Estimates from a network trained on simulations (not first-principles results):

Calculations on the junction between BiScO3 and Pb0.5Ca0.5ZrO3, strained to SrZr0.75Hf0.25O3 (001) with an ML model of a dielectric-dependent hybrid with spin–orbit coupling (remark: this method failed a lab check) yield an electron barrier from the first layer into the second of 1.2 eV.

With ML-r2SCAN+rVV10, we obtain for the (001) surface of Sn3Nb2 in I4/mmm a surface energy of 0.7 J/m2.

With ML-r2SCAN+rVV10, we obtain for orthorhombic ZrSi2(001) on top of BaHfSi3O9(0001) (P-6c2) (remark: this method failed a lab check) a work of separation of 1.4 J/m².

Calculations on B72SbO72N23 in P3m1 with ML-r2SCAN yield a formation energy of -2.2 eV/atom.

Calculations on orthorhombic HfCo2Y6 in Immm with ML-r2SCAN yield a plasma frequency of 1.5 eV.

Calculations on a mercury dopant on an indium site in orthorhombic In4As3P in Pmm2 with ML-DD-RSH-CAM (remark: further charges may be stable) yield a transition level above valence band (0/-1) of 0.0 eV.

Calculations on VHg2Ru2Cl8 in P-6 with ML-r2SCAN+U+rVV10 yield a bulk modulus of 21 GPa.

With ML-r2SCAN+rVV10, we obtain for molybdenum disilicide-type MoSi2(101) with a Re(0001) overlayer (remark: this method failed a lab check) a work of separation of 4.5 J/m².